Rough figures, taken from calculations and perturbed at random

Calculations on a pair made of substitutional chlorine on the oxygen site and substitutional chlorine on the oxygen site in beta-Ga₂O₃ with approximate DFT-HSE06 yield a binding energy for Cl_O⁺¹ + Cl_O⁺¹ ⇌ (Cl_O-Cl_O)⁺² (energy cost of separating the pair) of -0.48 eV.
With approximate DFT-HSE06, we obtain for a pair made of hydrogen at an interstitial site and substitutional nitrogen on the oxygen site in monoclinic HfO₂ (remark: the host may rearrange around N_O–H_i(+6); N_O–H_i(+6) may not be converged; N_O(+5) may not be converged) a binding energy for N_O⁺⁵ + Hᵢ⁺¹ ⇌ (N_O-Hᵢ)⁺⁶ (energy cost of separating the pair) of -0.94 eV.